Rough figures, taken from calculations and perturbed at random

crystal, space group, system, method, remark, result
monoclinic HfO2, P21/c, La on Hf's site next to Nb on Hf's site, approximate HSE06, -, binding energy (positive if they attract) (La_Hf(-1) + Nb_Hf(-1) → La_Hf–Nb_Hf(-2)) -0.65 eV
θ-Al2O3, C2/m, Hf(Al)–Hf(Al) pair, approximate HSE06, the host may rearrange around Hf_Al–Hf_Al(-1), binding energy (positive if they attract) (Hf_Al(-1) + Hf_Al(0) → Hf_Al–Hf_Al(-1)) 0.75 eV
Ge, -, N(Ge)–H(i) pair, approximate HSE06, -, binding energy (positive if they attract) (between neutral defects) 2.32 eV
4H-SiC, P63mc, P(Si)–Ti(Si) pair, approximate HSE06, -, binding energy (positive if they attract) (Fermi level at mid-gap) 0.05 eV
ZnO, -, V(Zn)–H(i) pair, approximate HSE06, -, binding energy (positive if they attract) (v_Zn(-2) + H_i(+1) → v_Zn–H_i(-1)) 3.12 eV
Si, -, Pt(Si)–S(Si) pair, approximate HSE06, -, binding energy (positive if they attract) (Pt_Si(-1) + S_Si(0) + e⁻ → Pt_Si–S_Si(-2)) 1.83 eV
GaN, -, As(N)–Ca(Ga) pair, approximate HSE06, As_N–Ca_Ga(+4) can rearrange into a lower defect; As_N–Ca_Ga(+4) may not be converged; As_N–Ca_Ga can rearrange into a lower defect; the host may rearrange around As_N–Ca_Ga(+4), binding energy (positive if they attract) (As_N(+1) + Ca_Ga(+1) + 2 h⁺ → As_N–Ca_Ga(+4)) 1.75 eV
h-BN, P63/mmc, B(N)–V(N) pair, approximate HSE06, B_N–v_N(-2) has rearranged away from the named sites, binding energy (positive if they attract) (B_N(-1) + v_N(-1) → B_N–v_N(-2)) 1.12 eV
monoclinic ZrO2, -, Cl(O)–V(O) pair, approximate HSE06, -, binding energy (positive if they attract) (between neutral defects) 0.4 eV
zinc-blende InP, F-43m, O on P's site next to Se on P's site, approximate HSE06, -, binding energy (positive if they attract) (Fermi level at the valence band's top) -0.25 eV
A-type La2O3, -, N(O)–Zr(La) pair, approximate HSE06, -, binding energy (positive if they attract) (N_O(-1) + Zr_La(-1) → N_O–Zr_La(-2)) 0.17 eV
α-quartz SiO2, P3221, F on O's site next to Ge on Si's site, approximate HSE06, the host may rearrange around F_O(0), binding energy (positive if they attract) (between neutral defects) 1.45 eV
cubic In2O3, -, N(O)–H(i) pair, approximate HSE06, -, binding energy (positive if they attract) (Fermi level at mid-gap) 0.87 eV
CuAu-I ordered In0.5Ga0.5As, -, "Sn(In)–H(i) pair, an ordered alloy", approximate HSE06, -, binding energy (positive if they attract) (Sn_In(+1) + H_i(+1) → Sn_In–H_i(+2)) -0.13 eV
AlN, -, Zn(Al)–V(N) pair, approximate HSE06, -, binding energy (positive if they attract) (Fermi level at the valence band's top) 1.61 eV
zinc-blende GaAs, F-43m, Se on As's site next to Si on Ga's site, approximate HSE06, -, binding energy (positive if they attract) (between neutral defects) 0.04 eV
InGaZnO4, P2/m, "Hf on In's site next to Sn on In's site, an ordered alloy", approximate HSE06, -, binding energy (positive if they attract) (Hf_In(+1) + Sn_In(+1) → Hf_In–Sn_In(+2)) 0.05 eV
β-Ga2O3, -, In(Ga)–Si(Ga) pair, approximate HSE06, -, binding energy (positive if they attract) (Fermi level at the host's own trapped hole's level) 0.07 eV
rhombohedral LaAlO3, R-3c, Si(Al)–H(i) pair, approximate HSE06, -, binding energy (positive if they attract) (between neutral defects) 2.29 eV
ordered Hf0.5Zr0.5O2, Pc, "La(Hf)–Sr(Hf) pair, an ordered alloy", approximate HSE06, the host may rearrange around La_Hf–Sr_Hf(+2); the host may rearrange around La_Hf(+2); the host may rearrange around Sr_Hf(+2), binding energy (positive if they attract) (Fermi level at the host's own trapped hole's level) -0.96 eV
zinc-blende ZnS, -, V(Zn)–V(Zn) pair, approximate HSE06, v_Zn–v_Zn can rearrange into a lower defect, binding energy (positive if they attract) (v_Zn(-2) + v_Zn(-1) → v_Zn–v_Zn(-3)) -0.4 eV
zinc-blende CdTe, F-43m, Cl on Te's site next to a vacancy of Cd, approximate HSE06, -, binding energy (positive if they attract) (Cl_Te(+1) + v_Cd(0) → Cl_Te–v_Cd(+1)) 0.47 eV